Compound, Symmetry, System, Functional, Remark, Result
Y3AuO6, Cmmm, -, ML-r²SCAN0, -, static dielectric constant κ 13.7
Fddd TiGe2(001) on Pnma CaTiO3(001), -, -, ML-r²SCAN+rVV10 with HSE06 band edges, this method failed a lab check, barrier height Φ_Bn 0.27 eV
Ta2SiS6O4, R-3, "native tantalum interstitial, under the most favorable growth conditions for the defect", ML-r²SCAN with HSE06 band edges, further charges may be stable, formation energy (E_F = E_g/2) 5.61 eV
Ba2Na2SbAs, Pnma, -, ML-HSE06 hybrid DFT, -, high-frequency relative permittivity 7.94
(120) Na4CdP2 surface, Pmn21, -, ML-r²SCAN+rVV10, -, IP 2.75 eV
MnC2H3PO6·2H2O, P21/c, absolute temperature 300 K, ML-r²SCAN+U, -, isotopically pure κ_ph 1.51 W m-1 K-1
"In0.0625Ga0.9375Sb/GaSb heterojunction, pseudomorphic on GaSb(001)", -, -, ML-HSE06+SOC, this method failed a lab check, conduction band offset of the second layer with respect to the first layer 0.07 eV
CaZn2Ni2, I4/mmm, -, ML-r2SCAN meta-GGA, -, plasma energy 4.68 eV
SrLa5Bi6, C2/m, -, ML-r²SCAN+rVV10, -, plasma energy 2.39 eV
NdCoSi2, Cmcm, -, ML-r2SCAN meta-GGA, -, plasma energy 4.14 eV
HfSiS contact to ML MoSSe (S side down), -, -, ML-r²SCAN+rVV10, -, rigid work of separation 0.30 J/m2
amorphous Si0.59Ca0.27B0.14O0.056N1.069, -, -, ML-r²SCAN with HSE06's shift, a learned potential made the glass; this method failed a lab check, estimated Tauc gap 4.28 eV